The following values are all machine-learning estimates of the named functional's results, rather than calculations or measurements. Some random noise has been added.

Density functional theory with ML-predicted HSE06 puts the neutral-pair binding energy for one Zr atom in an interstitial position taken up by a vacancy on the S sublattice in zinc-blende ZnS at 2.9 eV.
This section concerns substitutional P located at the Si(110)/TaB2 (AlB2 type) boundary (remark: an idealized interface), whose solute segregation energy (energy with the dopant at its preferred interface site less that with it in the semiconductor) in ML-predicted r2SCAN is about -1.52 eV.
For a single Ru interstitial at the interface of RhO2 (relaxed from COD 1538934) on Si(110) (remark: an idealized interface), we find the ML-predicted r2SCAN dopant segregation energy (best interface site relative to the semiconductor interior, negative if the interface is preferred) to be about -2.1 eV.
In ML-predicted r2SCAN, the segregation energy (final minus initial energy as the dopant leaves the semiconductor interior for the best interface site) associated with substitutional Te located at the Si(001)/AuCu (relaxed from COD 9004223) boundary (remark: an idealized interface) is -1.6 eV.
ML-predicted HSE06 predicts the total neutral-cluster binding energy for a complex of one vacancy and one As and one P on adjoining lattice sites in silicon to be 3.5 eV.
For cubic BN containing Pd at an interstitial site and the Cd_B substitutional defect as nearest neighbours, the ML-predicted HSE06 neutral-pair binding energy is 4.82 eV.
For the relaxed work of separation for TiN(001) on SiC(110) (zinc blende structure) with 7.5 Ti atoms per square nanometre trapped beneath the film (remark: this method failed its lab check), the ML-predicted r2SCAN+rVV10 value is about 2.89 J/m2.
